These calculated values have been blurred a little, so none is exact

Crystal, Space group, System, Method, Remark, Result
wurtzite AlN, P63mc, complex of sulfur at a nitrogen site and titanium substituting for aluminum, approximate HSE06, -, location of ε(+1/0) above the valence band edge 4.15 eV
HfZrO4, Pc, "lanthanum atom occupying a zirconium site next to tantalum on the hafnium site, an ordered alloy", approximate HSE06, -, transition level for +1/0 relative to the VBM 0.33 eV
4H-SiC, -, C on Si's site next to interstitial N, approximate HSE06, C_Si–N_i(0) can rearrange into a lower defect; C_Si–N_i(-1) can rearrange into a lower defect; C_Si–N_i can rearrange into a lower defect, 0/-1 level relative to the VBM 1.85 eV
monoclinic ZrO2, -, one Ta atom in place of a host Zr atom immediately neighbouring Ca at a site normally held by Zr, approximate HSE06, -, ε(-1/-2) above the valence band maximum 4.9 eV
anatase TiO2, I41/amd, Mg_Ti substitution paired with yttrium in place of one titanium atom, approximate HSE06, -, transition level above valence band (-1/-3) 1.46 eV
diamond cubic Si, Fd-3m, one Na atom in an interstitial position with a single Zn atom replacing Si as its nearest neighbour, approximate HSE06, at or just beyond a band edge in HSE06, location of ε(+1/0) above the valence band edge 0.1 eV
monoclinic HfO2, -, single O interstitial and the S-on-O substitution on neighbouring sites, approximate HSE06, S_O–O_i(+4) has rearranged away from the named sites; S_O–O_i(+2) has rearranged away from the named sites, transition level above valence band (+4/+2) 1.37 eV
β-Ga2O3, -, vacant Ga site with a single Ge atom replacing Ga as its nearest neighbour, approximate HSE06, the host may rearrange around Ge_Ga–v_Ga(+1), (+1/0) level measured from the valence band maximum 0.75 eV
α-quartz SiO2, -, first-neighbour pair formed by substitutional Sn on the Si site and a single Li interstitial, approximate HSE06, the host may rearrange around Sn_Si–Li_i(-1), location of ε(0/-1) above the valence band edge 4.49 eV
cubic GaAs, -, complex of Cu on the Ga sublattice and the Ga-on-As substitution at nearest-neighbour separation, approximate HSE06, Cu_Ga–Ga_As(+2) can rearrange into a lower defect; Cu_Ga–Ga_As can rearrange into a lower defect, transition level for +2/0 relative to the VBM 0.13 eV
theta-Al2O3, C2/m, magnesium on the aluminum site, approximate HSE06, -, +1/0 ionization level above the VBM 0.09 eV
bixbyite In2O3, -, nearest-neighbour pair of one F atom in an interstitial position and Ga on the In sublattice, approximate HSE06, Ga_In–F_i can rearrange into a lower defect, thermodynamic 0/-1 level above the valence band 1.42 eV
beta-Si3N4, -, P_Si-Ti_Si complex, approximate HSE06, some electrons of P_Si–Ti_Si(-3) may be the host's own; some electrons of P_Si–Ti_Si(-4) may be the host's own; P_Si–Ti_Si(-4) may not be converged, "-3/-4 level, VBM-referenced 5.31 eV"